Rough figures, taken from calculations and perturbed at random

BAs (F-43m), vanadium migration by the interstitial mechanism, zinc-blende, charge 0, unpaired electrons: 1 / approximate DFT (r2SCAN) (remark: If the spin changes on the way, to 3 unpaired electrons, the barrier in r2SCAN could be as low as 2.75 eV; If the spin changes on the way, to 3 unpaired electrons, the barrier in HSE06 could be as low as 2.60 eV) / 3D migration barrier: 3.12 eV
3C-SiC, As_Si with a neighbouring V_Si [0], unpaired electrons: 1 / approximate HSE06 / migration barrier (in all three dimensions): 5.04 eV
YOF, In_Y–V_Y complex with charge -3, rhombohedral / approximate HSE06 / rate-limiting migration barrier (within the (0 0 1) plane): 3.41 eV
CdTe, mobile interstitial Br in the +1 charge state, zinc-blende / approximate r2SCAN / hopping barrier for long-range diffusion (in all three dimensions): 0.65 eV
HfSiO4 (I41/amd), Cu migration by the interstitial mechanism, zircon-type, charge +1 / approximate HSE06 / migration barrier (along [0 0 1]): 0.45 eV
Co (P63/mmc), silicon hopping via vacancies, hcp, on Co's site, paired with a vacancy of Co / approximate r2SCAN / rate-limiting migration barrier (within the (0 0 1) plane): 0.74 eV
GeO2 (P3121), Fe migration by the interstitial mechanism, α-quartz, charge +2, unpaired electrons: 4 / approximate r2SCAN / long-range migration barrier (along [0 0 1]): 0.09 eV
Pt, He interstitial, fcc / approximate r2SCAN / migration barrier (in all three dimensions): 0.31 eV
fcc Cu, N_int / approximate r2SCAN / hopping barrier for long-range diffusion (in all three dimensions): 1.7 eV
AlAs, Ge in interstitial configuration with charge 0, zinc-blende / approximate r2SCAN / migration barrier (in all three dimensions): 0.9 eV
ZnS (F-43m), substitutional Sn on the Zn sublattice diffusing with a Zn vacancy [0], zinc-blende / approximate r2SCAN / migration barrier (in all three dimensions): 1.21 eV
ZrO2, mobile interstitial Pd, q = +2, monoclinic / approximate HSE06 / energy barrier for diffusion (excluding formation) (within the (1 0 0) plane): 3.4 eV